Output of a DFT surrogate for real and hypothetical materials (not calculations):

V₂CuNiP₂ [Cmmm] | ML-r2SCAN | Drude plasma energy ħΩ_p 2.1 eV
Ba₂ZnN₂(001) with a NbIr₃(100) overlayer, fit 2 | ML-r2SCAN+rVV10 with HSE06 band edges (remark: this method failed a lab check) | n-type Schottky barrier 0.3 eV
Fe₂NbSe₃ [P2₁/m] | ML-r2SCAN | modulus of rigidity 17 GPa
amorphous Si93N7 oxynitride with 49% N | ML-r2SCAN+rVV10 (remark: a learned potential made the glass) | formation energy per atom -1.9 eV per atom